Estimates for ideal, clean interfaces

Formula  Theory  Remark  Result
Li(110) deposited on delafossite-type PdCoO2(01−11)  ML-estimated r2SCAN+rVV10  this method has passed no lab check, and failed one on pairs that react  interfacial cleavage energy 3.51 J m⁻²
Pm-3m Na3OCl(100) on P-6m2 GaSe(0001)  ML-estimated r2SCAN+rVV10  -  work of separation (WoS) 0.33 J m⁻²
R-3 ZnPdF6(0001)/P2_12_12_1 As2O5(101)  ML-estimated r2SCAN+rVV10  -  work of separation (WoS) 0.46 J m⁻²
Fm-3m Pt(111)/Fm-3m YB12(110)  ML-estimated r2SCAN+rVV10  -  work of separation (WoS) 4.15 J m⁻²